# Approximate values from a learned model for possibly hypothetical materials (not calculations)

* TiNi6Si4 (space group P-6m2): ML-DFT-r2SCAN bulk elastic modulus 206 GPa
* interface between Hf(0001) and wolframite-structured MgWO4(010): ML-r²SCAN+rVV10 with HSE06 band edges Schottky barrier Φn 0.50 eV